Estimates for ideal, clean interfaces

formula & method & remark & W$_{sep}$ [J m-2] \\
\hline
δ-NbN(100) on cubic LaPd$_{3}$(100) & ML-predicted r2SCAN+rVV10 & - & 2.28 \\
tetragonal Pd$_{4}$Se(100) on orthorhombic Sc$_{2}$Se$_{3}$(001) & ML-predicted r2SCAN+rVV10 & this method failed a lab check: work of separation & 1.67 \\